Machine-learning estimates, not calculations

With estimated r²SCAN+rVV10, we obtain for tetragonal Y2BiO2(001) grown on tetragonal V8N(100) an interfacial work of separation of 3.04 J/m². With estimated r²SCAN+rVV10, we obtain for trigonal Ti6O(0001) grown on marcasite-type CuSe2(101) an interfacial work of separation of 4.36 J/m². With estimated r²SCAN+rVV10, we obtain for cubic LaRh2(100) grown on cubic SrPd2(110) an interfacial work of separation of 2.52 J/m². Calculations on bcc Cr(100) grown on tetragonal AgAlSe2(101) with estimated r²SCAN+rVV10 (remark: this method failed a lab check: work of separation) yield an interfacial work of separation of 1.66 J/m². With estimated r²SCAN+rVV10, we obtain for cubic LaNi2(111) grown on orthorhombic HfSi2(010) an interfacial work of separation of 3.21 J/m². With estimated r²SCAN+rVV10, we obtain for trigonal CaCd2Sb2(0001) grown on tetragonal Cu2ZnGeSe4(001) an interfacial work of separation of 0.63 J/m². Calculations on tetragonal MgH2(110) grown on chalcopyrite CuAlTe2(001) with estimated r²SCAN+rVV10 yield an interfacial work of separation of 0.64 J/m². Calculations on orthorhombic VB(010) grown on trigonal BaSb2O6(11-20) with estimated r²SCAN+rVV10 (remark: this method failed a lab check: work of separation) yield an interfacial work of separation of 3.74 J/m².